Estimated by a model fitted to DFT

Q: What does estimated r²SCAN give for H migration by the interstitial mechanism in ZnTe (F-43m) (zinc-blende, charge +1)?
A: The migration barrier is 0.5 eV.